# Values estimated by a neural network for known or invented materials

Zn4MnSe5(11-4) slab in Cm
functional: ML-r²SCAN+rVV10
surface energy: 0.6 J/m²

Li3TaTe2Se2 in Cmm2
functional: ML-r²SCAN+rVV10
predicted E_gap: 2.1 eV

P4/nmm NaMgAs(001) on Fd-3m Bi2Sn2O7(110)
functional: ML-r²SCAN+rVV10 with HSE06 band edges
valence band offset (film relative to the substrate): 2.6 eV

Ba3LaAlGeO8 in Pc, temperature: 300
functional: ML-DFT-r2SCAN
average lattice thermal conductivity κ_L at 300 K without isotope scattering (Boltzmann transport equation, r2SCAN): 1.1 W/m·K

Y2BiIrO8 in P63cm
functional: ML-DFT-r2SCAN
ε_∞ (r2SCAN): 6.8

Sr2Ta6O in Pmmn
functional: ML-DFT-r2SCAN
predicted E_gap: 0.0 eV

Sr5Ge3–6H-SiC(000-1) interface
functional: ML-r²SCAN with HSE06 band edges
remark: this method failed a lab check
n-SBH: 2.4 eV

Fr4Fe2Te5 in P21/c
functional: ML-r²SCAN+U
effective mass of a hole (m*_h): 4 m₀

non-crystalline aluminum germanium oxide (Al0.77Ge0.23O1.615)
functional: ML-DFT-r2SCAN
remark: a learned potential made the glass
formation energy: -2.9 eV atom⁻¹

Li8Sr3 in R-3m, Li and Sr on each other's sites, charge: 0
functional: ML-DFT-r2SCAN
close anti-site pair energy: 0.4 eV

Ca4Al3 in P6/mmm
functional: ML-DFT-r2SCAN
ħω_p: 3.6 eV

MgBe2N2 in P63/mmc
functional: ML-DFT-r2SCAN
bulk elastic modulus: 193 GPa